Estimated by a model fitted to DFT

| Formula | Space group | Case | Functional | Remark | Result |
|---|---|---|---|---|---|
| zinc-blende GaP | F-43m | As on Ga's site next to Re on Ga's site | ML-predicted HSE06 hybrid DFT | - | binding energy of the complex for As_Ga^× + Re_Ga^× → (As_Ga-Re_Ga)^× (isolated defects minus complex) 0.34 eV |
| diamond cubic elemental silicon | Fd-3m | F–Si complex (F_i–Si_i) | ML-predicted HSE06 hybrid DFT | shallow levels aren't counted | ε(+1/-1) − E_v 0.96 eV |
| zinc-blende GaAs | F-43m | Ca on Ga's site next to Zn on Ga's site | ML-estimated HSE06 hybrid DFT | shallow levels aren't counted | E_c − ε(-1/-2) 1.06 eV |
| 2H-tungsten(IV) selenide | - | Al–Br complex (Al_W–Br_Se) | ML-predicted HSE06 hybrid DFT | - | binding energy of the complex for Al_W′′ + Br_Se^• → (Al_W-Br_Se)′ (isolated defects minus complex) 1.2 eV |
| fluorite calcium difluoride | - | P–Si complex (P_Ca–Si_Ca) | surrogate HSE06 hybrid DFT | - | binding energy of the complex for neutral defects (isolated defects minus complex) 2.42 eV |
| corundum (aluminium oxide) | - | Hf–Re complex (Hf_Al–Re_Al) | ML-predicted HSE06 hybrid DFT | - | binding energy of the complex for neutral defects (isolated defects minus complex) 1.74 eV |
| HfZrO4 | Pc | Al on Hf's site next to K on Zr's site, an ordered alloy | ML-estimated HSE06 hybrid DFT | - | binding energy of the complex for neutral defects (isolated defects minus complex) 1.83 eV |
| baddeleyite-type hafnium dioxide | - | Si–Li complex (Si_Hf–Li_i) | ML-estimated HSE06 hybrid DFT | shallow levels aren't counted | ε(0/-1) − E_v 4.63 eV |
| alpha-quartz silicon(IV) oxide | - | Na–Zn complex (Na_Si–Zn_Si) | surrogate HSE06 hybrid DFT | - | binding energy of the complex for neutral defects (isolated defects minus complex) 3.22 eV |
| m-zirconium oxide | - | Li–Ti complex (Li_Zr–Ti_Zr) | ML-predicted HSE06 hybrid DFT | - | binding energy of the complex for Li_Zr′ + Ti_Zr^× → (Li_Zr-Ti_Zr)′ (isolated defects minus complex) 0.42 eV |
| 4H-SiC | P63mc | interstitial C next to interstitial Li | ML-estimated HSE06 hybrid DFT | - | binding energy of the complex for E_F at the VBM (isolated defects minus complex) -0.57 eV |
| hexagonal boron nitride | - | K–C complex (K_B–C_i) | surrogate HSE06 hybrid DFT | - | binding energy of the complex for K_B^× + C_i^• → (K_B-C_i)^• (isolated defects minus complex) 3.49 eV |
| yttrium(III) fluoride (YF3) | Pnma | migration of the Sn interstitial, orthorhombic, neutral charge state | ML-predicted HSE06 hybrid DFT | - | migration barrier 0.67 eV |
| β-Si3N4 | P63/m | vacancy of Si next to interstitial Be | ML-HSE06 hybrid DFT | - | binding energy of the complex for Vac_Si′′′ + Be_i^•• → (Vac_Si-Be_i)′ (isolated defects minus complex) 5.79 eV |
| alpha-SnO | P4/nmm | Zn on Sn's site next to interstitial Co | surrogate HSE06 hybrid DFT | - | binding energy of the complex for neutral defects (isolated defects minus complex) 1.54 eV |
| wurtzite gallium mononitride | - | Ag–P complex (Ag_Ga–P_N) | ML-estimated HSE06 hybrid DFT | shallow levels aren't counted | E_c − ε(0/-1) 1.9 eV |